Estimated by a model fitted to DFT

compound & functional & remark & W$_{sep}$ [J/m2] \\
\hline
Cu(111)/MoC(10$\bar{1}$1) & ML-estimated r²SCAN+rVV10 & this method has passed no lab check, and failed one on pairs that react & 3.14 \\
InGaAs$_2$(001) (P$\bar{4}$m2) [zincblende (100)] with a ScSb(100) (Fm$\bar{3}$m) overlayer & ML-estimated r²SCAN+rVV10 & this method failed a lab check: work of separation & 1.27 \\
Fd-3m LaRh2(110) on Cmcm CaPtO3(110) & ML-estimated r²SCAN+rVV10 & this method failed a lab check: work of separation & 4.33 \\
HgI$_2$(001) (P4$_2$/nmc) with a TiCoSb(110) (F$\bar{4}$3m) overlayer & ML-estimated r²SCAN+rVV10 & - & 1.52 \\
In(101) (I4/mmm) with a Pt(100) (Fm$\bar{3}$m) overlayer & ML-estimated r²SCAN+rVV10 & - & 3.91 \\
P4/mmm BaNb7O9(001) on Pm-3m CoGa(110) & ML-estimated r²SCAN+rVV10 & - & 1.5 \\
SrAu$_2$O$_4$(110) (I4$_1$/a) with a Mo(111) (Im$\bar{3}$m) overlayer & ML-estimated r²SCAN+rVV10 & this method failed a lab check: work of separation & 4.64 \\
Ca(100) (Fm$\bar{3}$m) with a Co(111) (Fm$\bar{3}$m) overlayer & ML-estimated r²SCAN+rVV10 & - & 2.55 \\
Sb$_2$Te$_3$(0001) (R$\bar{3}$m) with a LaZn(110) (Pm$\bar{3}$m) overlayer & ML-estimated r²SCAN+rVV10 & this method failed a lab check: work of separation & 1.7 \\
BiInO$_3$(100) (Pna2$_1$) with a Ge(110) (Fd$\bar{3}$m) overlayer & ML-estimated r²SCAN+rVV10 & - & 1.49 \\
LaGa$_2$(10$\bar{1}$1) (P6/mmm) with a Cd(10$\bar{1}$0) (P6$_3$/mmc) overlayer & ML-estimated r²SCAN+rVV10 & - & 1.56 \\
MnO$_2$(100) (P4$_2$/mnm) with a PtSe$_2$(0001) (P$\bar{3}$m1) overlayer & ML-estimated r²SCAN+rVV10 & this method failed a lab check: work of separation & 0.43 \\
Ni(110) (Fm$\bar{3}$m) with a Mg(10$\bar{1}$1) (P6$_3$/mmc) overlayer & ML-estimated r²SCAN+rVV10 & - & 3.18 \\
Pm-3m NdZn(110) on I-42m NiSi3P4(102) & ML-estimated r²SCAN+rVV10 & this method failed a lab check: work of separation & 2.09 \\
FeNi$_3$(111) (Pm$\bar{3}$m) with a Ti(0001) (P6$_3$/mmc) overlayer & ML-estimated r²SCAN+rVV10 & - & 5.42 \\
BaZnO$_2$(10$\bar{1}$0) (P3$_1$21) with a MoSi$_2$(101) (I4/mmm) overlayer & ML-estimated r²SCAN+rVV10 & this method failed a lab check: work of separation & 2.3 \\
ZrTe(10$\bar{1}$1) (P$\bar{6}$m2) with a MgCu$_2$(100) (Fd$\bar{3}$m) overlayer & ML-estimated r²SCAN+rVV10 & - & 2.14 \\
Ce(001)/HfC(110) & ML-estimated r²SCAN+rVV10 & this method has passed no lab check, and failed one on pairs that react & 3.95 \\
Fm-3m InTe(111) on Pmn21 TaIrTe4(001) & ML-estimated r²SCAN+rVV10 & - & 0.41 \\
P42/mnm SnO2(100) on P21/c Ca3WO6(010) & ML-estimated r²SCAN+rVV10 & - & 2.14 \\
ZrCoBi(110) (F$\bar{4}$3m) with a Ni$_5$Ge$_3$(100) (C2) overlayer & ML-estimated r²SCAN+rVV10 & this method failed a lab check: work of separation & 2.83 \\
Bi$_2$Ir$_2$O$_7$(100) (Fd$\bar{3}$m) with a CoSi$_2$(110) (Fm$\bar{3}$m) overlayer & ML-estimated r²SCAN+rVV10 & - & 2.1 \\
TbMg(110) (Pm$\bar{3}$m) with a Nb$_5$Si$_3$(101) (I4/mcm) overlayer & ML-estimated r²SCAN+rVV10 & - & 2.47 \\
SnS$_2$(0001) (P$\bar{3}$m1) with a MoO$_2$(010) (P2$_1$/c) overlayer & ML-estimated r²SCAN+rVV10 & this method failed a lab check: work of separation & 0.17 \\